Crystal; Space group; Case; Method; Remark; Result
Ca2Sn2Bi; P4/mbm; -; ML-r2SCAN; -; formation energy -0.6 eV/atom
a-AlLaYON (36.4 at.% Al, 6.2 at.% La, 1.8 at.% Y, 34 at.% O and 21.7 at.% N); -; -; ML-r2SCAN+rVV10; a learned potential made the glass; density 3.8 g/cm³
FeN (iron mononitride); Immm; (013)-oriented surface; ML-r2SCAN; -; work function 4.9 eV
Ti2In5/Si(110) stack; -; -; ML-r2SCAN with HSE06 band edges; this method failed a lab check; electron barrier 0.5 eV
KNa(NO3)2; Pc; -; ML-r2SCAN; -; bulk modulus 20 GPa
single-layer PtS2 in contact with Ru(11-20); -; -; ML-r2SCAN+rVV10; -; unrelaxed work of separation 4.7 J/m²
Ir3AsTe4; P-43m; -; ML-r2SCAN; -; bulk modulus 121 GPa
Ba2ZnO3; Imm2; neutral V_O center, O-rich growth conditions; ML-r2SCAN; -; formation energy 4.2 eV
Zn0.9375Mg0.0625Te/AlAs0.1875Sb0.8125 heterostructure, strained to Zn0.125Cd0.875Se (001); -; -; ML-HSE06 + SOC; this method failed a lab check; hole barrier from the first layer into the second -0.3 eV
K7As(CrO4)6; R-3; -; ML-r2SCAN; -; static dielectric constant 7
TlBi3Te2I6; P-1; (001) surface; ML-r2SCAN+rVV10; -; ionization energy 6.1 eV
Li2Pb3S4; R-3m; -; ML-HSE06 with spin-orbit coupling; -; predicted band gap 1.2 eV
amorphous Al0.6Si0.4O1.03N0.44 on GaN; -; -; ML-r2SCAN with hybrid band edges; "a learned potential made the glass; this method failed a lab check"; electron barrier 2.8 eV
Ti4CuZn5; P4/mmm; -; ML-r2SCAN; -; mean linear thermal expansion at 300 K 12 ppm/K
Ge2PtVO6; P21/c; -; ML-r2SCAN+U; without LO-TO splitting; highest zone-center phonon frequency 833 cm-1
CaBe2Ga4B2O12; P21/c; -; ML-r2SCAN; -; predicted band gap 4.4 eV
Ge/In0.125Ga0.875As heterostructure, strained to InP (001); -; -; ML-HSE06 + SOC; this method failed a lab check; electron barrier from the first layer into the second 0.0 eV
AgTaO3/Ba0.5Sr0.5Sn0.75Ge0.25O3 heterostructure, strained to SrSnO3 (001); -; -; an ML model of a dielectric-dependent hybrid + SOC; this method failed a lab check; electron barrier from the first layer into the second -0.9 eV
NaF (sodium fluoride); Fm-3m; -; ML-DD-r2SCANH; -; predicted band gap 11.3 eV
amorphous Zn0.9Sc0.1O1.05 on Ge; -; -; ML-r2SCAN with hybrid band edges; "a learned potential made the glass; this method failed a lab check"; electron barrier 0.3 eV
Li2Y2TiTe3Se3; P-1; C_Te center; ML-HSE06; further charges may be stable; transition level above valence band (0/-1) 0.3 eV
C impurity in Al at T = 800 K; -; -; ML-r2SCAN; -; free energy of segregation to grain boundaries -0.5 eV
a-LaAlON (34.2 at.% La, 10.8 at.% Al, 30.3 at.% O and 24.8 at.% N); -; -; ML-r2SCAN+rVV10; a learned potential made the glass; Young's modulus 79 GPa
grossite CaAl4O7(100)/cubic BaSnO3(110) interface, coincidence cell 2; -; -; ML-r2SCAN+rVV10; this method failed a lab check; work of separation 1.4 J/m²